# Machine-learning estimates for possibly hypothetical materials

| formula | space group | system | functional | remark | result |
|---|---|---|---|---|---|
| SrLaPSe4 | Cm, no. 8 | hydrogen in an interstitial position (H_i) | an ML model of the study of a defect (r²SCAN, against HSE06's band edges) | further charges may be stable | defect formation energy at mid-gap under the most favorable growth conditions 1.22 eV |
| BiSiBO5 | P31, no. 144 | tin atom occupying a bismuth lattice site (Sn_Bi) | an ML model of the study of a defect (r²SCAN, against HSE06's band edges, with one trapped carrier's self-interaction removed) | further charges may be stable | defect formation energy at mid-gap under the most favorable growth conditions 1.30 eV |
| MgZnS2 | Pmc21 | Pm on Zn's site, in the growth that favours it most | ML-r²SCAN with HSE06 band edges | further charges may be stable | E_form (EF at midgap) 0.88 eV |
| Ba2HfTiO6 | P4mm | Er on Ba's site, in the growth that favours it most | ML-r²SCAN with HSE06 band edges | further charges may be stable | E_form (EF at midgap) -0.18 eV |
| SrCaAgSb | F-43m, no. 216 | antimony vacancy (V_Sb), defect formation energy minimized over growth conditions | ML-r²SCAN+rVV10 with HSE06 band edges | further charges may be stable | E_form (EF at midgap) 1.59 eV |
| ordered GeSe0.875S0.125 | P-1, no. 2 | nitrogen atom occupying a sulfur lattice site (N_S), defect formation energy minimized over growth conditions | ML-r²SCAN+rVV10 with HSE06 band edges | further charges may be stable | E_form (EF at midgap) 1.75 eV |
| CaGeO3 | P-1, no. 2 | oxygen vacancy (V_O), defect formation energy minimized over growth conditions | ML-r²SCAN with HSE06 band edges | further charges may be stable | E_form (EF at midgap) 0.60 eV |
| Sr5Sb2O2 | Ima2, no. 46 | yttrium atom occupying a strontium lattice site (Y_Sr) | an ML model of the study of a defect (r²SCAN+rVV10, against HSE06's band edges, with one trapped carrier's self-interaction removed) | further charges may be stable | defect formation energy at mid-gap under the most favorable growth conditions 0.24 eV |
| RbSbS2 | P-1, no. 2 | barium atom occupying a rubidium lattice site (Ba_Rb), defect formation energy minimized over growth conditions | ML-r²SCAN+rVV10 with HSE06 band edges | further charges may be stable | E_form (EF at midgap) 0.23 eV |
| Hf3SnO8 | P2, no. 3 | aluminum atom occupying a hafnium lattice site (Al_Hf), defect formation energy minimized over growth conditions | ML-r²SCAN with HSE06 band edges | further charges may be stable | E_form (EF at midgap) 1.03 eV |
| Sr2Ga6O11 | Pnnm | interstitial Ga, in the growth that favours it most | ML-r²SCAN with HSE06 band edges | further charges may be stable | E_form (EF at midgap) 0.51 eV |
| LaHgO2 | R-3m, no. 166 | nitrogen atom occupying an oxygen lattice site (N_O), defect formation energy minimized over growth conditions | ML-r²SCAN with HSE06 band edges | further charges may be stable | E_form (EF at midgap) 4.53 eV |